Surrogate-model predictions

{"compound": "monoclinic ZrO2", "system": "C on Zr's site next to F on O's site", "method": "ML-HSE06", "remark": "shallow levels aren't counted", "ε(+2/+1) referenced to the valence band edge [eV]": 0.64}
{"compound": "w-AlN", "system": "Mn at an interstitial site with As occupying one N site as its nearest neighbour", "method": "ML-predicted HSE06", "remark": "shallow levels aren't counted", "location of ε(+1/0) above the valence band edge [eV]": 3.46}
{"compound": "beta-Ga2O3", "space_group": "C2/m", "system": "complex of C substituting for O and Ge replacing a Ga atom", "method": "ML-predicted HSE06", "remark": "shallow levels aren't counted", "(+5/+1) level measured from the valence band maximum [eV]": 1.95}
{"compound": "α-quartz SiO2", "system": "substitutional Sn on the Si sublattice next to Te on the O site", "method": "surrogate HSE06", "remark": "shallow levels aren't counted", "position of the +3/+2 level above the VBM [eV]": 0.54}
{"compound": "CaF2", "space_group": "Fm-3m", "system": "silicon atom occupying a fluorine site paired with titanium substituting for calcium", "method": "estimated HSE06", "remark": "shallow levels aren't counted", "ε(+4/+3) above the valence band maximum [eV]": 3.48}
{"compound": "theta-Al2O3", "system": "Ga at an O site next to Zn substituting for Al", "method": "ML-estimated HSE06", "remark": "shallow levels aren't counted", "energy of the 0/-1 transition above the valence band top [eV]": 4.03}
{"compound": "diamond cubic Si", "system": "Cr_i-K_i pair", "method": "surrogate HSE06", "remark": "shallow levels aren't counted", "+2/+1 charge-state transition energy above the VBM [eV]": 0.69}
{"compound": "polar orthorhombic HfO2", "system": "1NN complex of S substituting for O with an interstitial Li atom", "method": "estimated HSE06", "remark": "shallow levels aren't counted", "ε(+7/+5) − E_V [eV]": 0.71}
{"compound": "rutile SnO2", "space_group": "P42/mnm", "system": "single La atom replacing Sn immediately neighbouring C at a site normally held by Sn", "method": "estimated HSE06", "remark": "shallow levels aren't counted", "transition level for 0/-1 relative to the VBM [eV]": 1.34}
{"compound": "bixbyite Sc2O3", "system": "single Li atom replacing Sc adjacent to the Se_O substitutional defect", "method": "surrogate HSE06", "remark": "shallow levels aren't counted", "(+2/0) level measured from the valence band maximum [eV]": 1.72}
{"compound": "HfZrO4", "space_group": "Pc", "system": "Hf_O-V_Zr pair, an ordered alloy", "method": "ML-HSE06", "remark": "shallow levels aren't counted", "transition level above valence band (-4/-5) [eV]": 5.45}
{"compound": "rutile TiO2", "space_group": "P42/mnm", "system": "Nb replacing a Ti atom beside La substituting for Ti", "method": "ML-predicted HSE06", "remark": "shallow levels aren't counted", "transition level above valence band (+2/+1) [eV]": 0.35}
{"compound": "germanium", "system": "Mn at a site normally held by Ge with substitutional C on the Ge site as its nearest neighbour", "method": "ML-HSE06", "remark": "shallow levels aren't counted", "ε(+1/0) referenced to the valence band edge [eV]": 0.06}
{"compound": "InGaZnO4", "space_group": "P2/m", "system": "Sb on Zn's site next to interstitial F, an ordered alloy", "method": "ML-HSE06", "remark": "shallow levels aren't counted", "ε(+2/+1) − E_V [eV]": 2.28}
{"compound": "zinc-blende GaAs", "system": "Sn occupying one Ga site with an extra Li atom between lattice sites as its nearest neighbour", "method": "ML-estimated HSE06", "remark": "shallow levels aren't counted", "transition level above valence band (+2/0) [eV]": 1.21}
{"compound": "rhombohedral LaAlO3", "system": "nearest-neighbor pair of Zr at a La site and C at an O site", "method": "surrogate HSE06", "remark": "shallow levels aren't counted", "+7/+5 level, VBM-referenced [eV]": 1.68}
{"compound": "zinc-blende SiGe", "space_group": "F-43m", "system": "O atom occupying a Ge site paired with substitutional Sn on the Si sublattice, an ordered alloy", "method": "estimated HSE06", "remark": "shallow levels aren't counted", "transition level above valence band (0/-1) [eV]": 1.09}
{"compound": "4H-SiC", "system": "N on C's site next to Te on Si's site", "method": "ML-HSE06", "remark": "shallow levels aren't counted", "thermodynamic charge transition level (+2/+1) from the valence band [eV]": 1.11}
{"compound": "MgO", "space_group": "Fm-3m", "system": "nearest-neighbor pair of Fe replacing a Mg atom and C at an O site", "method": "estimated HSE06", "remark": "shallow levels aren't counted", "ε(+4/+3) − E_V [eV]": 1.13}
{"compound": "2H-WSe2", "space_group": "P63/mmc", "system": "Zn_W-Cl_i complex", "method": "ML-estimated HSE06", "remark": "shallow levels aren't counted", "thermodynamic charge transition level (0/-1) from the valence band [eV]": 0.36}
{"compound": "hexagonal La2O3", "system": "C on O's site next to Hf on La's site", "method": "ML-HSE06", "remark": "shallow levels aren't counted", "(+5/+3) level measured from the valence band maximum [eV]": 2.77}
{"compound": "zircon, ZrSiO4", "system": "complex of a C_O substitution and Cl at an O site", "method": "ML-estimated HSE06", "remark": "shallow levels aren't counted", "(0/-1) level measured from the valence band maximum [eV]": 3.3}
{"compound": "zinc-blende GaP", "system": "1NN complex of Cd at a site normally held by Ga with an interstitial C atom", "method": "ML-predicted HSE06", "remark": "shallow levels aren't counted", "transition level above valence band (0/-1) [eV]": 1.04}
{"compound": "ZnTe", "space_group": "F-43m", "system": "vacancy on the Zn site beside Ti replacing a Zn atom", "method": "surrogate HSE06", "remark": "shallow levels aren't counted", "transition level above valence band (0/-1) [eV]": 1.01}